Calculated results with some random noise added

Q: What does approximate HSE give for In-site Hf next to F at an interstitial site in monoclinic indium gallium zinc oxide (P2/m, no. 10) (ordered alloy) (remark: the host may rearrange around Hf_In–F_i(+1); Hf_In–F_i can rearrange into a lower defect; F_i can rearrange into a lower defect)?
A: The pairing energy (Hf_In⁺ + Fᵢ⁰ → (Hf_In-Fᵢ)⁺, positive means attraction) is -0.14 eV.

Q: What does approximate HSE give for a substitutional Bi impurity next to a substitutional P impurity in elemental silicon?
A: The pairing energy (Bi_Si⁺ + P_Si⁺ → (Bi_Si-P_Si)²⁺, positive means attraction) is -0.25 eV.

Task: estimate the approximate HSE result for N-site C next to Si-site C in β-trisilicon tetranitride.
Answer: charge-state transition level (+/0) under the CBM 5.27 eV

Q: What does approximate HSE give for N on O's site next to N on O's site in rutile GeO2 (P42/mnm)?
A: The charge-state transition level (2+/0) referenced to the VBM is 1.32 eV.

Task: estimate the approximate HSE result for Zr-site La next to Zr-site La in monoclinic hafnium zirconate (Pc, no. 7) (ordered alloy) (remark: La_Zr–La_Zr(0) has rearranged away from the named sites; the host may rearrange around La_Zr–La_Zr(0)).
Answer: charge-state transition level (0/2−) referenced to the VBM 1.37 eV

Q: What does approximate HSE give for P-site S next to In-site Si in indium monophosphide?
A: The charge-state transition level (2+/+) referenced to the VBM is 1.25 eV.

Task: estimate the approximate HSE result for O-site N next to H at an interstitial site in rhombohedral lanthanum aluminum oxide (remark: the host may rearrange around N_O–H_i(+2)).
Answer: charge-state transition level (4+/2+) under the CBM 4.53 eV

Task: estimate the approximate HSE result for H at an interstitial site next to H at an interstitial site in 2H-tungsten(IV) sulfide (P6₃/mmc, no. 194).
Answer: pairing energy (neutral defects, positive means attraction) 2.62 eV

Task: estimate the approximate HSE result for Hf-site Lu next to an O-site vacancy in monoclinic hafnium dioxide.
Answer: pairing energy (EF = Ev + Eg/2, positive means attraction) 0.79 eV

Task: estimate the approximate HSE result for Ga-site Ca next to Ga-site Li in β-gallia.
Answer: pairing energy (Ca_Ga⁻ + Li_Ga²⁻ → (Ca_Ga-Li_Ga)³⁻, positive means attraction) -0.87 eV

Q: What does approximate HSE give for Ga on Zr's site next to Nb on Zr's site in monoclinic ZrO2 (P21/c)?
A: The pairing energy (n-type limit, EF = Ec, positive means attraction) is -0.05 eV.

Task: estimate the approximate HSE result for Cuᵢ diffusion in θ-aluminium oxide (1+ charge state).
Answer: migration energy (Em) parallel to [0 1 0] 0.17 eV